Estimates, from a fitted model

Columns: ML-estimated thermal conductivity [W/mK]; ML-estimated bulk modulus [GPa]; ML-estimated average atomic volume [Å³]; ML-estimated Debye temperature Θ_D [K]
CuCo0.7Sn1.3S4: 1.27 72 19.16 298
Tl2GeSe3: 0.407 19.8 29.0 126
BaSbPbS3F: 0.67 28.5 25.5 191
Rb2Si3As3: 2.90 26.4 28.0 216
Ag0.7F0.3: 84 88 14.89 213
Ba3Sb2As4O16: 1.87 51 15.72 305
BeCr2S4: 4.92 100 16.41 440
CdSiSb2: 4.68 56 29.2 223
KAu2I7: 0.432 12.7 38.8 100
Al0.4Ga0.6Br3 (P63/m): 0.84 9.1 33.2 119
Mg2SnO3: 4.81 74 13.30 453
Zr0.9Y0.1O1.926: 2.93 183 11.64 550
Zr2Y2O7: 2.21 167 13.08 582
Cd3AsF3: 1.43 64 18.10 234